According to ML-DFT (r2SCAN), Ru4Ti5Zn (P4/mmm) has a formation energy of -0.70 eV/atom.
According to ML-DFT (r2SCAN), C8OSc6Th4 (P2/m) has a predicted bandgap energy of 0.00 eV.
According to ML-r²SCAN+rVV10, bilayer MnCl2 (remark: this method failed a lab check) has an interlayer separation energy of 0.188 J/m^2.
According to ML-DFT (r2SCAN), Cu3Tl3S (P21/m) has a r2SCAN plasma frequency of 2.83 eV.